Machine-learning estimates, not calculations

| crystal | theory | remark | work of separation (WoS) [J m-2] |
|---|---|---|---|
| rhombohedral NaInSe<sub>2</sub>(01-12)/trigonal MgI<sub>2</sub>(0001) junction | ML-r2SCAN+rVV10 | - | 0.17 |
| hexagonal YSi<sub>2</sub>(10-11)/hexagonal Ti<sub>2</sub>AlN(0001) junction | ML-r2SCAN+rVV10 | - | 3.59 |
| orthorhombic Co<sub>2</sub>Si(101)/rhombohedral Sb<sub>2</sub>TeSe<sub>2</sub>(0001) junction | ML-r2SCAN+rVV10 | this method failed a lab check: work of separation | 1.55 |
| cubic RuAl(111)/cubic VTc(100) junction | ML-r2SCAN+rVV10 | - | 5.87 |